Estimated by a model fitted to DFT

1. monoclinic HfO2 [P2_1/c, no. 14], Be-Ni pair (Be_i–Ni_Hf): estimated DFT-HSE06 pair binding energy ((Ni_Hf-Be_i)[2+] from Ni_Hf[0] + Be_i[2+], positive = bound) 0.65 eV